Output of a DFT surrogate for real and hypothetical materials

Formula; Space group; Theory; Remark; Predicted band gap Eg [eV]
Ca6CrLa8O22Ti; P1, no. 1; ML-DD-r2SCANH; -; 3.89
Cu2F9K3Mg; Pmmm, no. 47; ML-HSE; -; 3.97
C26H32N2; C2, no. 5; ML-HSE; -; 4.17
Cd2RuSb; P4_2/mnm, no. 136; ML-HSE; -; 0.10
O16Po7Pt; C2, no. 5; ML-HSE; -; 3.00
ordered W8.5Mo1.5S19; Imm2, no. 44; ML-HSE; -; 1.37
AuPb3S5Sb; Cm, no. 8; ML-G0W0 with spin-orbit coupling; -; 1.15
B9Sb3Zr5; Fm-3m, no. 225; ML-HSE; -; 0.00
Mn2Na4PbS6; C2/m, no. 12; ML-DD-r2SCANH with spin-orbit coupling; -; 1.71
Ca2B3CrS8; R-3m; ML-HSE; -; 2.62
Mg3MoN4; C2/m, no. 12; ML-GW (G₀W₀@r2SCAN); -; 3.41
C3H6Be3O3SSe2; P-1, no. 2; ML-HSE; -; 3.75
F4MnO2Sb2; P2, no. 3; ML-HSE; -; 3.99
MnRhS4; P2_1/c, no. 14; ML-HSE; -; 0.68
MnO8Te3; Ia-3, no. 206; ML-HSE; -; 3.57
Al2BeC2; P-4m2, no. 115; ML-HSE; -; 1.53
Rh2InH2; I4/mmm; ML-HSE; -; 0.00
O8SeSn6; P6_3mc, no. 186; ML-GW (G₀W₀@r2SCAN); -; 3.08
Fe3Na3O12Te2 garnet; -; an ML model of an optimally tuned hybrid with spin-orbit coupling; -; 4.83
Ag2UTe3; Cmcm; ML-HSE; -; 1.03
Br2O3; P-1, no. 2; ML-DD-r2SCANH with spin-orbit coupling; -; 3.93
CuInNi2; Pmmn, no. 59; ML-HSE; -; 0.00
In4RaSe7; Pmn2_1, no. 31; ML-HSE; -; 2.07
Cr2LuO8Rb; P-3, no. 147; ML-HSE; -; 4.03
Ba2La2O5; Cmce, no. 64; ML-PBE0; -; 5.35
CdP3; Im-3; ML-HSE; -; 0.19
C4H12Br4CuO2; C2/c, no. 15; ML-HSE; -; 2.30
ZnPtGa2O6; Cmmm; ML-HSE; -; 2.77
PtBe5; F-43m; ML-HSE; -; 0.40
Tm35MnNi2Te24; P1; ML-HSE; 4f levels left out; 0.00
C13H19NO4S; P21; ML-HSE; -; 5.31
B8P4Br6; P-1; ML-HSE; -; 3.54